{"formula": "Ti6NbPt5", "sg": "P2/m", "xc": "ML-r2SCAN meta-GGA", "ħω_p [eV]": 3.41}
{"formula": "1L-MoS2 contacted by tantalum disulfide", "xc": "ML-r²SCAN+rVV10", "unrelaxed W_sep [J/m²]": 0.32}
{"formula": "amorphous Al0.5Ba0.24Si0.18La0.08O0.7N0.51", "xc": "ML-r²SCAN+rVV10", "remark": "a learned potential made the glass", "mass density (ρ) [g/cc]": 4.16}
{"formula": "Cu3SiS4", "sg": "I-42m", "case": "(0 0 1) surface", "xc": "ML-r2SCAN meta-GGA", "surface energy [J/m²]": 0.54}
{"formula": "LiPtCu", "sg": "C2/m", "xc": "ML-r2SCAN meta-GGA", "estimated VBM–CBM gap [eV]": 0.00}
{"formula": "MgSb6Ir2Pt", "sg": "P6/mmm", "xc": "ML-r2SCAN meta-GGA", "bulk modulus [GPa]": 110}
{"formula": "tantalum nitride (10-11) (P-6m2)/orthorhombic bismuth trifluoride (010), fit 2", "xc": "ML-r²SCAN+rVV10 with HSE06 band edges", "remark": "this method failed a lab check", "n-type SBH [eV]": 1.43}
{"formula": "maricite-type AgMgVO4", "case": "substitutional F impurity at the O site (F_O)", "xc": "ML-DD-RSH-CAM", "remark": "further charges may be stable", "(0/−) charge transition level above the VBM [eV]": 3.87}
{"formula": "Mg7MnNb2Rh9", "sg": "R-3m", "xc": "ML-r2SCAN meta-GGA", "ħω_p [eV]": 3.13}
{"formula": "Sc3Po3BrCl2", "sg": "Pna2_1", "xc": "ML-r²SCAN+rVV10", "electron effective mass m* [m_0]": 1.20}
{"formula": "amorphous SiO2/HfO2 gate stack with 75% W–25% Ti oxide dipole layer", "xc": "ML-r2SCAN meta-GGA", "remark": "a learned potential made the glass; this method failed a lab check; the HfO2 is largely crystalline", "gate threshold voltage shift [V]": -0.191}
{"formula": "MgV3O6", "sg": "R3", "xc": "ML-r²SCAN+U", "remark": "without LO-TO splitting", "highest-frequency Γ mode without LO–TO splitting [cm^-1]": 666}
{"formula": "LaYI2Cl4", "sg": "R32", "case": "(10-10) surface", "xc": "ML-r2SCAN meta-GGA", "IP [eV]": 7.38}
{"formula": "SiCS4", "sg": "Fm-3", "xc": "ML-r²SCAN+rVV10", "estimated VBM–CBM gap [eV]": 2.21}
{"formula": "SrMg3TiN4", "sg": "I4_1/a", "case": "substitutional Al impurity at the Ti site (Al_Ti)", "xc": "ML-HSE06 hybrid DFT", "remark": "further charges may be stable", "(0/−) charge transition level above the VBM [eV]": 0.47}
{"formula": "amorphous Pd66Te21Si13 oxide", "xc": "ML-r²SCAN with HSE06's shift", "remark": "a learned potential made the glass; this method failed a lab check", "estimated E_g (Tauc) [eV]": 3.29}
{"formula": "BaCsTeF", "sg": "P4/nmm", "xc": "ML-HSE06 hybrid DFT", "estimated VBM–CBM gap [eV]": 3.08}
{"formula": "MgAl2S4 (magnesium thioaluminate)", "sg": "R-3m", "case": "substitutional Gd impurity at the Mg site (Gd_Mg), in the growth regime where the defect forms most readily", "xc": "ML-r²SCAN+rVV10 with HSE06 band edges", "remark": "further charges may be stable", "E_form (E_F at midgap) [eV]": -0.06}
{"formula": "amorphous In2O3-SnO2-ZnO (36.1 mol% In2O3 and 8.2 mol% ZnO, balance SnO2)", "xc": "ML-r²SCAN+rVV10", "remark": "a learned potential made the glass", "E [GPa]": 116}
{"formula": "AgSnAsTe3", "sg": "P2_1/m", "xc": "ML-r²SCAN and r²SCAN+rVV10", "static relative permittivity": 103}
{"formula": "Nb5Si3 on AlN(10-10)", "xc": "ML-r2SCAN meta-GGA", "γ_int [J/m²]": 2.67}
{"formula": "LaAl0.75Sc0.25O3/Sr0.5Ca0.5ZrO3 heterojunction on PbSnO3(001)", "xc": "an ML model of a dielectric-dependent hybrid + SOC", "remark": "this method failed a lab check", "conduction band step from LaAl0.75Sc0.25O3 to Sr0.5Ca0.5ZrO3 [eV]": -0.41}
{"formula": "KSr2YTe4", "sg": "Cmmm", "case": "(1 3 1) surface", "xc": "ML-r²SCAN+rVV10", "surface energy [J/m²]": 0.43}
{"formula": "amorphous Mg37Si35Hf28 oxide", "xc": "ML-r²SCAN with HSE06's shift", "remark": "a learned potential made the glass; this method failed a lab check", "estimated E_g (Tauc) [eV]": 6.04}
{"formula": "Ti35CdSn7Ge5Se16", "sg": "P-6m2", "xc": "ML-r2SCAN meta-GGA", "formation energy [eV/atom]": -0.87}
{"formula": "Ba2PdSi3", "sg": "P-62m", "xc": "ML-r2SCAN meta-GGA", "ħω_p [eV]": 2.87}
{"formula": "Ag2CdSnSe3S", "sg": "Cm", "case": "substitutional Fe impurity at the Sn site (Fe_Sn)", "xc": "ML-HSE06 hybrid DFT", "remark": "further charges may be stable", "(0/−) charge transition level above the VBM [eV]": 0.07}
{"formula": "Pm-3m YPd3(110) on P21/c CaTiSiO5(100)", "xc": "ML-r²SCAN+rVV10 with HSE06 band edges", "remark": "this method failed a lab check", "n-type SBH [eV]": 0.47}
{"formula": "amorphous HfO2-TiO2 (molar ratio 75:25)", "xc": "ML-r²SCAN+rVV10", "remark": "a learned potential made the glass", "mass density (ρ) [g/cc]": 8.24}
{"formula": "cubic VIr3 (110) deposited on tetragonal bismuth oxyselenide (103)", "xc": "ML-r²SCAN+rVV10", "remark": "this method failed a lab check", "work per unit area to separate the interface into two free surfaces [J/m²]": 2.46}
{"formula": "K2TlInSe4", "sg": "I-42m", "xc": "ML-r2SCAN meta-GGA", "rigidity modulus [GPa]": 13.4}
{"formula": "Al2SiTe", "sg": "I-42d", "case": "substitutional Mg impurity at the Al site (Mg_Al)", "xc": "ML-r²SCAN+rVV10 with HSE06 band edges", "remark": "further charges may be stable", "(0/−) charge transition level above the VBM [eV]": 0.50}